Neural-network predictions for known or invented materials (not calculations).

With ML-r²SCAN with HSE06 band edges, we obtain for Mg on In's site in InGa7N8 (P-3m1) (remark: further charges may be stable) a transition level above valence band (0/-1) of 0.29 eV.